Calculated results with some random noise added

With approximate HSE06, we obtain for a defect pair of a Sn-on-Ga substitution and a Te-on-As substitution (Sn$_{Ga}$–Te$_{As}$) in ZB GaAs a binding energy of the complex for neutral defects (positive = bound) of -0.12 eV.

With approximate HSE06, we obtain for C on Al's site next to Ca on Al's site in alpha-Al2O3 [R-3c] (remark: the host may rearrange around C_Al–Ca_Al(+2)) a (+2/+1) double donor level above the valence band of 0.43 eV.